A fitted model's guesses for possibly hypothetical materials.

## Mg4V12Sb6As4O49 (R3)
ML-HSE06 hybrid DFT results
ε_inf: 4.05

## SnPbI4 (I213)
ML-r2SCAN and r2SCAN+rVV10 results
ε_inf: 6.15

## B4Mo3O12Sc (R32, No. 155)
ML-HSE06 hybrid DFT results
ε_inf: 3.83

## SrCrF4 (I4/mcm)
ML-HSE06 hybrid DFT results
ε_inf: 2.24

## CsLi3S8Sc4 (P-42_1m, No. 113)
ML-HSE06 hybrid DFT results
ε_inf: 5.37

## rubidium lead fluoride (Amm2, No. 38)
ML-HSE06 hybrid DFT results
ε_inf: 2.51

## AgBi2F11In (P-1, No. 2)
ML-HSE06 hybrid DFT results
ε_inf: 2.84

## CdGaInSe2Te2 (C2, No. 5)
ML-r2SCAN and r2SCAN+rVV10 results
ε_inf: 7.74